Output of a DFT surrogate for materials that may not exist (not first-principles results):

the Sr0.5Ba0.5TiO3/Ag0.5Na0.5TaO3 interface on a (001) SrTiO3 substrate was studied in an ML model of a dielectric-dependent hybrid + spin-orbit coupling (remark: this method failed a lab check), where its barrier height for electrons going from Ba0.5Sr0.5TiO3 to Na0.5Ag0.5TaO3 equals 0.33 eV.
A vacancy on the platinum sublattice in TiPtO4 (space group No. 8) was studied in ML-HSE06 (remark: further charges may be stable), where its E(−1/0) - E_VBM equals 0.58 eV.